| compound | symmetry | system | functional | remark | result |
|---|---|---|---|---|---|
| junction between Ba$_{0.5}$Sr$_{0.5}$Zr$_{0.75}$Ti$_{0.25}$O$_{3}$ and Sr$_{0.5}$Pb$_{0.5}$Hf$_{0.5}$Ge$_{0.5}$O$_{3}$, coherently strained to (001)-oriented GdScO$_{3}$ | - | - | an ML model of a dielectric-dependent hybrid + spin-orbit coupling | this method failed a lab check | VBO (Ba$_{0.5}$Sr$_{0.5}$Zr$_{0.75}$Ti$_{0.25}$O$_{3}$ − Sr$_{0.5}$Pb$_{0.5}$Hf$_{0.5}$Ge$_{0.5}$O$_{3}$) -1.00 eV |
| monoclinic K$_{2}$SnTe$_{4}$ | C2/m, no. 12 | - | ML-r2SCAN+rVV10 | - | formation energy -0.67 eV per atom |
| tetragonal MgZn$_{4}$Cr$_{3}$O$_{13}$ | P$\bar{4}$2$_{1}$m, no. 113 | - | ML-r2SCAN+U | - | conduction-band effective mass 8.5 m₀ |
| Ba2MnP2 | Ibam | at 300 K | ML-r2SCAN+rVV10 | - | lattice thermal conductivity κ$_{pure}$ of isotopically pure material 2.56 W/m·K |
| melt-quenched amorphous As$_{36}$Ge$_{15}$Sb$_{12}$S$_{29}$Se$_{8}$ | - | - | ML-HSE06 | a learned potential made the glass | predicted band gap (tail states excluded) 1.91 eV |
| Cr3Ga5O12 | P21 | - | ML-r²SCAN | - | average linear thermal expansion coefficient at 300 K 5.5 ×10⁻⁶ K⁻¹ |
| triclinic NaLi$_{2}$PW$_{3}$O$_{9}$ | P$\bar{1}$, no. 2 | - | ML-PBEsol+U | - | ε$_{inf}$ 4.55 |
| melt-quenched amorphous 63.9SiO$_{2}$-25.9Ta$_{2}$O$_{5}$-10.2Y$_{2}$O$_{3}$ (mol%) | - | - | an ML model of a learned potential | - | volumetric mass density 4.63 g/cm^3 |
| amorphous Si46H36B11O7 at 1.870 g/cm³ | - | - | ML-r2SCAN+rVV10 | a learned potential made the glass | E$_{form}$ -0.15 eV per atom |
| InAs/CdSe0.8125Te0.1875 on InAs(001) | - | - | ML-HSE06 + spin-orbit coupling | this method failed a lab check | CBO (CdSe$_{0.8125}$Te$_{0.1875}$ − InAs) 0.37 eV |
| cubic W | Pm$\bar{3}$n, no. 223 | Si at infinite dilution | ML-r²SCAN | - | dissolution energy from the elemental solute 0.19 eV |
| W(110) on C(0001) (graphite structure) | - | - | ML-r2SCAN+rVV10 | this method failed a lab check | interfacial work of separation 0.83 J/m^2 |